Approximate values from a learned model for materials that may not exist (not simulated directly):

Q: What does ML-HSE give for orthorhombic FO3TbW in Pnma (remark: without LO-TO splitting)?
A: The highest optical phonon frequency at Γ is 807 cm⁻¹.

Task: estimate the ML-r²SCAN result for tetragonal Ge2SrZn2 in I4/mmm (remark: without LO-TO splitting).
Answer: highest optical phonon frequency at Γ 221 cm⁻¹

Q: What does ML-r2SCAN+rVV10 give for monoclinic Al2S4V in C2/m (remark: without LO-TO splitting)?
A: The highest optical phonon frequency at Γ is 452 cm⁻¹.

Task: estimate the ML-r2SCAN+U+rVV10 result for rhombohedral F18Mn3SiTi2 in R-3 (remark: without LO-TO splitting).
Answer: highest optical phonon frequency at Γ 749 cm⁻¹